Estimates, from a fitted model

Columns: ML-estimated bulk modulus K [GPa]; ML-estimated Debye temperature θ_D [kelvins]; ML-estimated Young modulus [GPa]; ML-estimated CTE [10⁻⁶/K]
P2_1/m SnTe3: 26 148 31.2 19.2
rubidium monophosphide (RbP): 19 187 23.3 30.6
SrAs3Au: 62 216 64 15.5
SbTeBr: 23 148 28.6 24.4
Fe3P4H12Br2O16: 43 380 53 15.3
Re2Pd: 300 408 413 6.8
LiYb3F10: 79 356 107 15.1
HfCoO3: 180 447 211 9.0
SrZn(SiO3)2: 100 512 142 9.8
magnesium monohydride (MgH) (Fm-3m): 44 561 65 27.4
TbAl6Co12: 160 465 203 11.6
RhRuC: 290 427 276 7.8
HgSe0.46S0.54: 55 152 41.6 7.5
YCrSb3: 79 227 83 13.6
Hf2MgC: 120 335 172 7.5
HfTe: 110 279 158 9.5